Within ML-r²SCAN+rVV10, the Ca<sub>2</sub>N/ML phosphorene contact is found to have a work of separation without relaxation of 1.83 J/m². Within ML-r²SCAN+rVV10, monolayer SnS on NiSi2(110) is found to have a work of separation without relaxation of 0.62 J/m². the Ta(110)/ML PbI<sub>2</sub> contact was studied in ML-r²SCAN+rVV10, where its work of separation without relaxation equals 2.30 J/m². the PtTe/ML SnO contact was studied in ML-r²SCAN+rVV10, where its work of separation without relaxation equals 0.28 J/m². Within ML-r²SCAN+rVV10, the RuO<sub>2</sub>(110)/ML MoSe<sub>2</sub> contact is found to have a work of separation without relaxation of 0.42 J/m². Within ML-r²SCAN+rVV10, the Os(0001)/ML HfS<sub>2</sub> contact is found to have a work of separation without relaxation of 1.40 J/m². Within ML-r²SCAN+rVV10, the Sb(0001)/ML BiOBr contact is found to have a work of separation without relaxation of 0.24 J/m². the RuAl(110)/ML SnO contact was studied in ML-r²SCAN+rVV10, where its work of separation without relaxation equals 2.01 J/m². the CoSi<sub>2</sub>(110)/ML MoSe<sub>2</sub> contact was studied in ML-r²SCAN+rVV10, where its work of separation without relaxation equals 0.66 J/m². the Al(110)/ML α-In<sub>2</sub>Se<sub>3</sub> (octahedral In down) contact was studied in ML-r²SCAN+rVV10, where its work of separation without relaxation equals 1.70 J/m². the Nb(100)/ML GaSe contact was studied in ML-r²SCAN+rVV10, where its work of separation without relaxation equals 5.10 J/m². Within ML-r²SCAN+rVV10, the TiC(100)/ML GaTe contact is found to have a work of separation without relaxation of 0.36 J/m². the Bi(01-12)/ML MoSi<sub>2</sub>N<sub>4</sub> contact was studied in ML-r²SCAN+rVV10, where its work of separation without relaxation equals 0.29 J/m². Within ML-r²SCAN+rVV10, monolayer GaSe on Pd(100) is found to have a work of separation without relaxation of 1.25 J/m². Within ML-r²SCAN+rVV10, monolayer PdSe2 on NbS2 is found to have a work of separation without relaxation of 0.33 J/m². the Hf(0001)/ML MoSe<sub>2</sub> contact was studied in ML-r²SCAN+rVV10, where its work of separation without relaxation equals 2.11 J/m². the NbSe<sub>2</sub>/ML WSSe (Se side down) contact was studied in ML-r²SCAN+rVV10, where its work of separation without relaxation equals 0.32 J/m². the TiN(100)/ML WS<sub>2</sub> contact was studied in ML-r²SCAN+rVV10, where its work of separation without relaxation equals 0.66 J/m². monolayer BiOBr on Au(100) was studied in ML-r²SCAN+rVV10, where its work of separation without relaxation equals 0.41 J/m². Within ML-r²SCAN+rVV10, the CoSi<sub>2</sub>(111)/ML Sb<sub>2</sub>Te<sub>3</sub> contact is found to have a work of separation without relaxation of 0.66 J/m². Within ML-r²SCAN+rVV10, the Ir(100)/ML PtS<sub>2</sub> contact is found to have a work of separation without relaxation of 2.19 J/m². the Ti<sub>2</sub>CCl<sub>2</sub>/ML PbI<sub>2</sub> contact was studied in ML-r²SCAN+rVV10, where its work of separation without relaxation equals 0.19 J/m². Within ML-r²SCAN+rVV10, the Tl(0001)/ML MoSe<sub>2</sub> contact is found to have a work of separation without relaxation of 0.48 J/m². monolayer phosphorene on Cu(110) was studied in ML-r²SCAN+rVV10, where its work of separation without relaxation equals 1.67 J/m².